# Properties predicted by machine learning

ML-r2SCAN with HSE06 band edges run on Hf2Ni–AlAs (001) interface (remark: this method failed a lab check) finished: n-type Schottky barrier height = 0.77 eV
ML-HSE06 run on a-As10Ge28Te62 (remark: a learned potential made the glass) finished: estimated E_gap (excl. tail states) = 1.27 eV
ML-r2SCAN+rVV10 run on C2H7N7O3 (space group Fdd2, #43) finished: E_form = -0.19 eV per atom
ML-r2SCAN run on Pb2O3 (lead sesquioxide) (space group P2/m, #10) (remark: without LO-TO splitting) finished: highest phonon wavenumber at q = 0 (without LO–TO splitting) = 551 cm^-1
ML-r2SCAN+rVV10 run on monolayer BiOBr on 1T-TaSe2 finished: work of adhesion W_adh for rigid separation = 0.23 J/m2
ML-HSE06 run on C6H5ON2Cl (space group P21/c) finished: estimated band gap Eg = 3.78 eV
ML-r2SCAN+U run on CaGe2RuO7 (space group C2, #5) finished: electron band mass = 4.2 m_e
ML-r2SCAN run on Ba3InN (space group P4/mbm, #127), (201) slab finished: specific surface energy = 0.38 J/m2
ML-r2SCAN+rVV10 run on C16H22STi (space group P-1, #2) finished: E_form = -0.11 eV per atom
ML-r2SCAN run on a-SiO2/a-HfO2 (W oxide layer, 3.6×10¹⁴ cations cm⁻²) (remark: a learned potential made the glass; this method failed a lab check; the HfO2 is largely crystalline) finished: threshold voltage shift = -0.222 V
ML-r2SCAN, without spin-orbit coupling, over all directions run on Sc2(CN2)3 (scandium carbodiimide) (space group R-3c, #167) finished: electron band mass = 2.21 m_e
ML-RPBE run on CoIrP (space group Fm-3m, #225), (111) slab finished: ΔE_S (RPBE) = -0.84 eV